Estimates from a network trained on simulations for materials that may not exist (not first-principles results)

| Compound | Functional | Remark | Result |
|---|---|---|---|
| BaCu2S2(001) (Pnma)/SnS(100) (Pnma) heterojunction | ML-r2SCAN+rVV10 with HSE06 band edges | - | valence band step from SnS to BaCu2S2 0.14 eV |
| XeF2(110) (I4/mmm)/PdP2O6(010) (Pmna) heterojunction | ML-r2SCAN+rVV10 with HSE06 band edges | - | valence band step from PdP2O6 to XeF2 0.32 eV |
| Fm-3m SrO(100) on P-3m1 Ge2Sb2Te5(0001) | ML-r2SCAN+rVV10 with HSE06 band edges | - | valence band step from Ge2Sb2Te5 to SrO -0.76 eV |
| CuI(110) (F-43m)/SiO2(10-10) (P3_221) heterojunction | ML-r2SCAN+rVV10 with HSE06 band edges | - | valence band step from SiO2 to CuI 3.65 eV |
| Pnma LaCrO3(100) on R-3m RbLaSe2(0001) | ML-r2SCAN+rVV10 with HSE06 band edges | - | valence band step from RbLaSe2 to LaCrO3 -2.81 eV |
| BaZnO2(0001) (P3_121)/Ge(110) (Fd-3m) heterojunction | ML-r2SCAN+rVV10 with HSE06 band edges | - | valence band step from Ge to BaZnO2 -2.70 eV |
| F-43m BAs(110) on Fm-3m RbCl(100) | ML-r2SCAN+rVV10 with HSE06 band edges | - | valence band step from RbCl to BAs 1.57 eV |
| CaCd2As2(0001) (P-3m1)/BaMg2Sb2(0001) (P-3m1) heterojunction | ML-r2SCAN+rVV10 with HSE06 band edges | - | valence band step from BaMg2Sb2 to CaCd2As2 0.28 eV |
| P42/m PdS(110) on I-42d AgAlSe2(101) | ML-r2SCAN+rVV10 with HSE06 band edges | - | valence band step from AgAlSe2 to PdS -0.14 eV |
| Cmc21 Ge2ON2(110) on F-43m GaAs(100) | ML-r2SCAN+rVV10 with HSE06 band edges | - | valence band step from GaAs to Ge2ON2 -2.32 eV |
| PbBr2(100) (Pnma)/K2SO4(100) (Pnma) heterojunction | ML-r2SCAN+rVV10 with HSE06 band edges | - | valence band step from K2SO4 to PbBr2 -0.19 eV |
| PbI2(0001) (P6_3mc) [4H polytype]/MgGeP2(100) (I-42d) heterojunction | ML-r2SCAN+rVV10 with HSE06 band edges | - | valence band step from MgGeP2 to PbI2 -1.19 eV |
| GeTe(111) (Fm-3m)/Cs2O(0001) (R-3m) heterojunction | ML-r2SCAN+rVV10 with HSE06 band edges | - | valence band step from Cs2O to GeTe 0.34 eV |
| Ca3PN(100) (Pm-3m)/CaMg2Sb2(10-11) (P-3m1) heterojunction | ML-r2SCAN+rVV10 with HSE06 band edges | - | valence band step from CaMg2Sb2 to Ca3PN 0.20 eV |
| LiNbO3(11-20) (R3c)/NaHF2(11-20) (R-3m) heterojunction, coincidence cell 2 | ML-r2SCAN+rVV10 with HSE06 band edges | - | valence band step from NaHF2 to LiNbO3 2.15 eV |
| Cu3TaTe4(100) (P-43m)/CdAs2O6(10-10) (P-31m) heterojunction, coincidence cell 2 | ML-r2SCAN+rVV10 with HSE06 band edges | - | valence band step from CdAs2O6 to Cu3TaTe4 4.14 eV |
| NaBr(100) (Fm-3m)/NiO(100) (Fm-3m) heterojunction | ML-r2SCAN+rVV10 with HSE06 band edges | - | valence band step from NiO to NaBr -1.35 eV |
| WSe2(0001) (P6_3/mmc)/AlInAs2(100) (P-4m2) [zincblende (110)] heterojunction, coincidence cell 2 | ML-r2SCAN+rVV10 with HSE06 band edges | - | valence band step from AlInAs2 to WSe2 0.14 eV |
| F-43m SiC(110) on I-42d CuInSe2(110) | ML-r2SCAN+rVV10 with HSE06 band edges | - | valence band step from CuInSe2 to SiC -0.81 eV |
| F-43m AlP(110) on F-43m TiCoSb(100), fit 2 | ML-r2SCAN+rVV10 with HSE06 band edges | - | valence band step from TiCoSb to AlP -0.66 eV |
| ZnPtF6(01-12) (R-3)/GaGeTe(0001) (R-3m) heterojunction | ML-r2SCAN+rVV10 with HSE06 band edges | - | valence band step from GaGeTe to ZnPtF6 -3.96 eV |
| ZnTe(110) (F-43m)/BaHI(001) (P4/nmm) heterojunction | ML-r2SCAN+rVV10 with HSE06 band edges | - | valence band step from BaHI to ZnTe 0.61 eV |
| SrO(100) (Fm-3m)/Cu2HgSiS4(010) (Pmn2_1) heterojunction | ML-r2SCAN+rVV10 with HSE06 band edges | - | valence band step from Cu2HgSiS4 to SrO -0.48 eV |
| Pnma BaI2(001) on I-42d MgGeAs2(110) | ML-r2SCAN+rVV10 with HSE06 band edges | - | valence band step from MgGeAs2 to BaI2 -1.42 eV |
| SrF2(110) (Fm-3m)/PbZrO3(100) (Pbam) heterojunction | ML-r2SCAN+rVV10 with HSE06 band edges | - | valence band step from PbZrO3 to SrF2 -3.80 eV |
| BN(110) (F-43m)/Si2N2O(100) (Cmc2_1) heterojunction | ML-r2SCAN+rVV10 with HSE06 band edges | - | valence band step from Si2N2O to BN 0.41 eV |
| KBr(100) (Fm-3m)/La2SiO5(10-1) (P2_1/c) heterojunction | ML-r2SCAN+rVV10 with HSE06 band edges | - | valence band step from La2SiO5 to KBr 0.00 eV |
| BaF2(110) (Fm-3m)/RbAlF4(001) (P4/mbm) heterojunction | ML-r2SCAN+rVV10 with HSE06 band edges | - | valence band step from RbAlF4 to BaF2 -0.14 eV |
| I4/mmm K2MgH4(001) on P-3m1 CaZn2P2(10-11) | ML-r2SCAN+rVV10 with HSE06 band edges | - | valence band step from CaZn2P2 to K2MgH4 -2.38 eV |
| MgGeN2(010) (Pna2_1)/Cu2ZnSnS4(001) (I-4) heterojunction, coincidence cell 2 | ML-r2SCAN+rVV10 with HSE06 band edges | - | valence band step from Cu2ZnSnS4 to MgGeN2 -1.29 eV |
| Fm-3m BaF2(110) on F-43m ZnSe(110) | ML-r2SCAN+rVV10 with HSE06 band edges | - | valence band step from ZnSe to BaF2 -4.27 eV |
| Fm-3m MgS(100) on Ia-3 Gd2O3(110) | ML-r2SCAN+rVV10 with HSE06 band edges | 4f levels left out | valence band step from Gd2O3 to MgS 1.57 eV |